Machine-learning estimates, not calculations

ZnSe (F-43m), +1 state of interstitial Ru, zinc-blende / estimated HSE06 / activation energy for migration 0.64 eV